Machine-learning estimates, not calculations

According to ML-HSE06, In on Hf's site next to interstitial Be in monoclinic HfO2 (P21/c) has an energy lowering upon pairing, In_Hf(-1) + Be_i(-1) → In_Hf–Be_i(-2) of 0.19 eV.

At the ML-estimated HSE06 level, La on Ga's site next to interstitial K in beta-Ga2O3 (C2/m) shows a binding energy, neutral complex from neutral partners of 0.13 eV.

According to estimated HSE06, C on La's site next to Mg on La's site in hexagonal La2O3 (P-3m1) has a pair binding energy at total charge +4 of 0.72 eV.

At the surrogate HSE06 level, substitutional Al on the Zr sublattice next to K on the Zr site in monoclinic ZrO2 (P21/c) shows a charge-neutral pair binding energy of 2.26 eV.

According to surrogate HSE06, Bi substituting for Si in the first coordination shell of interstitial Li in zinc-blende SiGe (an ordered alloy) has a binding energy (positive if they attract) (between neutral defects) of 0.69 eV.

According to ML-estimated HSE06, the As_Be substitutional defect paired with one Na atom in an interstitial position at nearest-neighbour distance in wurtzite BeO (P63mc) has a binding energy (attraction positive) for As_Be(-1) + Na_i(+1) → As_Be–Na_i(0) of 1.31 eV.

At the estimated HSE06 level, Cl on O's site next to Sc on Al's site in rhombohedral LaAlO3 shows a binding energy (positive if they attract) (Cl_O(+1) + Sc_Al(+1) → Cl_O–Sc_Al(+2)) of 0.18 eV.

According to surrogate HSE06, Si at a site normally held by Ga adjacent to Nb occupying one Ga site in zinc-blende GaAs (F-43m) has a binding energy for Nb_Ga(+1) + Si_Ga(+1) → Nb_Ga–Si_Ga(+2) of -0.24 eV.

According to ML-HSE06, Fe on B's site next to Mg on B's site in cubic BN has a binding energy (attraction positive) for Fe_B(+1) + Mg_B(-1) → Fe_B–Mg_B(0) of 1.3 eV.

According to ML-HSE06, the Sc-on-Si substitution immediately neighbouring a single Y atom replacing Si in α-quartz SiO2 (P3221) has a binding energy at E_F = mid-gap of -1 eV.

At the surrogate HSE06 level, the F_i-N_i complex in bixbyite In2O3 (Ia-3) shows an energy gain upon F_i(-1) + N_i(-1) → F_i–N_i(-2) of 0.04 eV.

At the ML-estimated HSE06 level, the Sn_Al substitutional defect and Ca occupying one Al site side by side in wurtzite AlN shows an energy gain upon Ca_Al(+1) + Sn_Al(+1) → Ca_Al–Sn_Al(+2) of -0.2 eV.

At the ML-predicted HSE06 level, scandium at a silicon site paired with an oxygen atom at an interstitial site in 4H-SiC shows a binding energy (positive if they attract) (Sc_Si(0) + O_i(+1) → Sc_Si–O_i(+1)) of 1.5 eV.

At the ML-HSE06 level, the C_Te-Si_Cd complex in zinc-blende CdTe shows a defect-pair binding energy for C_Te(-2) + Si_Cd(+2) → C_Te–Si_Cd(0) of 1.49 eV.

At the ML-HSE06 level, the O interstitial directly beside a single Cr interstitial in alpha-Al2O3 shows a defect-pair binding energy for Cr_i(0) + O_i(-2) → Cr_i–O_i(-2) of 0.67 eV.

At the ML-HSE06 level, Ga on the O sublattice as a nearest neighbour of one B atom in place of a host Zr atom in zircon, ZrSiO4 shows a pair binding energy at total charge +4 of 4.45 eV.